Approximate values: calculated results with some random noise added.

Within the approximate HSE06 + spin-orbit coupling approximation, the CBM of AlAs0.4375P0.5625 relative to GaAs for a GaAs/AlP0.5625As0.4375 heterostructure grown on GaAs(001) takes the value 0.0 eV.
Here the upper-bound migration energy E_m parallel to the (0 1 0) plane for argon interstitial migration in polar orthorhombic hafnia (charge state 0) is given by approximate r2SCAN as about 2.8 eV.
Within approximate HSE06, the ε(1-/2-) − E_v for Hf on Si's site next to Mg on Si's site in α-quartz SiO2 (P3221) comes to about 3.62 eV.
The approximate HSE06 value of the VBM of GaP relative to Si for the heterojunction formed by GaP on (001)-oriented Si is about -0.74 eV.
As for MoSSe on Mo0.5W0.5S2 (remark: this method failed a lab check: barrier for holes), the VBM of Mo0.5W0.5S2 relative to MoSSe with approximate r2SCAN+rVV10 with HSE06 band edges comes out at -0.02 eV.
Density functional theory with approximate r2SCAN puts the ε(5-/7-) − E_v for C_Al–V_Al in α-aluminum oxide (remark: C_Al–v_Al(-5) may not be converged; the host may rearrange around C_Al–v_Al(-7); C_Al–v_Al(-7) may not be converged) at about 6.4 eV.
When diffusion of oxygen-site carbon via oxygen vacancies in bixbyite indium(III) oxide (charge state 0) (remark: r2SCAN's barrier changed by -0.36 eV from the smaller supercell to the larger, so it may not be converged in the cell's size) is treated with approximate HSE06, the peak energy of the highest guest-atom jump is 2.08 eV.
